Estimated by a model fitted to DFT

4H-SiC (P63mc), S-on-Si substitution directly beside S substituting for Si
functional: surrogate HSE06
association energy for S_Si(+2) + S_Si(+2) → S_Si–S_Si(+4): -1.97 eV

α-Al2O3, complex of a beryllium atom occupying an aluminum site and a hydrogen atom at an interstitial site
functional: estimated HSE06
binding energy of the +2 complex: 0.38 eV

wurtzite GaN (P63mc), zirconium in place of one gallium atom paired with a lithium interstitial
functional: ML-predicted HSE06
defect-pair binding energy for Zr_Ga(+1) + Li_i(+1) → Zr_Ga–Li_i(+2): -0.37 eV

monoclinic HfO2, Y_Hf-N_i pair
functional: ML-predicted HSE06
binding energy (positive if they attract) (between neutral defects): 2.6 eV

monoclinic gallium oxide, Te-on-O substitution adjacent to a vanadium interstitial defect
functional: estimated HSE06
association energy for (Te_O–vanadium_i)× from Te_O× + vanadium_i× (> 0 is attractive): 0.37 eV

α-Ge, Bi_Ge-Be_i pair
functional: ML-HSE06
energy gain upon Bi_Ge(+1) + Be_i(0) → Bi_Ge–Be_i(+1): 0.44 eV